Neural-network predictions for materials that may not exist:

Q: What does ML-r2SCAN give for Si20.4Al13.5B6.9O34.9N24.3 glass (remark: a learned potential made the glass)?
A: The ε(0) is 6.81.

Task: estimate the ML-r2SCAN result for Nd(SO3)F (space group P-1).
Answer: CBM effective mass 2.35 mₑ

Task: estimate the ML-r2SCAN result for TiGaBi2TeO9 (space group P-1).
Answer: orientation-averaged linear expansion coefficient α(300 K) 9.4 10⁻⁶/K

Task: estimate the ML model of the study of a defect (r2SCAN, against HSE06's band edges) result for Fe on Ge's site in ZnGeP2 (space group I-42d) (remark: further charges may be stable).
Answer: ΔHf of the defect at EF = E_VBM + Eg/2 in its most favorable growth limit 1.30 eV

Q: What does ML-r2SCAN with HSE06's shift give for Al/Nb-doped HfO2 glass (11 cation % Al and 8 cation % Nb) (remark: a learned potential made the glass; this method failed a lab check)?
A: The predicted Tauc bandgap Eg is 4.55 eV.

Task: estimate the ML-RPBE result for the (001) surface of DyFe2Ge2B (space group P4/mmm).
Answer: DFT-RPBE adsorption energy E_ads of H -0.22 eV

Task: estimate the ML-r2SCAN+rVV10 result for Ba6Al2TeO12 (space group Cc).
Answer: predicted energy band gap 3.68 eV

Task: estimate the ML-r2SCAN result for CaAl3AsF16 (space group P31m).
Answer: incompressibility 36.0 GPa

Q: What does ML-r2SCAN+rVV10 give for the TiN(001)–NaCl(001) interface (remark: this method failed a lab check)?
A: The ideal work of separation (W_sep) is 0.30 J/m².

Q: What does ML-r2SCAN+rVV10 with HSE06 band edges give for a PdBi2 contact to monolayer BiOBr (remark: this method failed a lab check)?
A: The n-SBH is -0.44 eV.

Task: estimate the ML-PBEsol result for Nb19Ge5 (space group Pmmm).
Answer: G 67 GPa

Task: estimate the ML-r2SCAN result for Sm2FeIr3 (space group R-3m).
Answer: incompressibility 172 GPa

Q: What does ML-r2SCAN give for a Cu3Zn(111) slab (space group Fm-3m)?
A: The DFT-r2SCAN adsorption energy of atomic fluorine is -0.75 eV.

Q: What does ML-r2SCAN give for a Ta2Co contact on AlGaSb2(110)?
A: The interfacial energy is 0.83 J/m².

Q: What does ML-r2SCAN with HSE06 band edges give for Cr3Ge on c-BN(001) (remark: this method failed a lab check)?
A: The n-SBH is 3.27 eV.

Q: What does ML-PBEsol give for a Ta2Mo3H(107) slab (space group I-4m2)?
A: The surface energy is 3.01 J/m².